A fitted model's guesses for possibly hypothetical materials

crystal  space group  functional  refractive index n (λ = 589 nm)
monoclinic RbNaHfO3  C2/c, no. 15  ML-r²SCAN shifted to the HSE06 gap  1.77